Machine-learning estimates, not calculations

1. L12 HfIr3(100) on top of C15 ZrW2(110): ML-estimated r2SCAN+rVV10 work of separation 6.43 J/m²
2. tetragonal SnO2(100) on top of orthorhombic TlAgTe(100): ML-estimated r2SCAN+rVV10 work of separation 0.65 J/m²
3. Ir(111) on Nb2O5(100) (B-type pentoxide structure): ML-estimated r2SCAN+rVV10 (remark: this method failed a lab check: a work of adhesion's change between two substrates) work of separation 1.26 J/m²
4. B27-TiB(001) on top of tetragonal TiAl(001): ML-estimated r2SCAN+rVV10 work of separation 4.67 J/m²
5. orthorhombic Pd2B(110) on top of cubic PbTe(100): ML-estimated r2SCAN+rVV10 (remark: this method failed a lab check: work of separation) work of separation 1.29 J/m²
6. chalcopyrite CuBS2(103) on top of monoclinic Nb2O5(100): ML-estimated r2SCAN+rVV10 work of separation 0.63 J/m²
7. I4/mmm SrGa4(103) on Cmcm Hf3AlN(010): ML-estimated r2SCAN+rVV10 work of separation 2.87 J/m²
8. Ag(001) on top of PtSi(111): ML-estimated r2SCAN+rVV10 (remark: this method has passed no lab check, and failed one on pairs that react) work of separation 2.1 J/m²
9. tetragonal CuAl2(110) on top of 1T'-MoTe2(001): ML-estimated r2SCAN+rVV10 work of separation 0.7 J/m²
10. Fm-3m TaC(100) on I4/mcm Ni2B(101): ML-estimated r2SCAN+rVV10 work of separation 3.78 J/m²
11. η′-Cu6Sn5(001) on top of L12 CuAu3(110): ML-estimated r2SCAN+rVV10 work of separation 2.43 J/m²
12. hexagonal NbSe2(0001) on top of γ′-Cu3Al(100): ML-estimated r2SCAN+rVV10 work of separation 1.27 J/m²
13. hexagonal VP(10-10) on top of hexagonal WN(10-10): ML-estimated r2SCAN+rVV10 work of separation 1.24 J/m²
14. hexagonal NbN(10-11) on top of rhombohedral Pd20Te7(01-12): ML-estimated r2SCAN+rVV10 work of separation 3.27 J/m²
15. Fm-3m Ir(110) on P63/mmc VP(10-10): ML-estimated r2SCAN+rVV10 work of separation 4.32 J/m²
16. cubic TiC(100) on top of rutile CoF2(101): ML-estimated r2SCAN+rVV10 (remark: this method failed a lab check: work of separation) work of separation 1.13 J/m²
17. β-BeO2H2(001) on top of orthorhombic RuAs2(101): ML-estimated r2SCAN+rVV10 work of separation 0.79 J/m²
18. P-3m1 TiS2(0001) on Fd-3m Mg2GeO4(110): ML-estimated r2SCAN+rVV10 work of separation 0.33 J/m²
19. anti-ThCr2Si2-type Gd2BiO2(103) on top of tetragonal Mn3Ga(001): ML-estimated r2SCAN+rVV10 work of separation 2.08 J/m²
20. hexagonal TiB2(10-11) on top of rock-salt NdS(100): ML-estimated r2SCAN+rVV10 work of separation 1.87 J/m²
21. I4/m Ti5Te4(110) on I41/amd Sn(100): ML-estimated r2SCAN+rVV10 work of separation 0.59 J/m²
22. tetragonal NbP(101) on top of rhombohedral Pt3Te4(0001): ML-estimated r2SCAN+rVV10 work of separation 1.15 J/m²
23. β′-TaRu(101) on top of monoclinic Cu2SnS3(010): ML-estimated r2SCAN+rVV10 (remark: this method failed a lab check: work of separation) work of separation 2.93 J/m²
24. hexagonal Sm(0001) on top of L12 ScRh3(111): ML-estimated r2SCAN+rVV10 work of separation 3.62 J/m²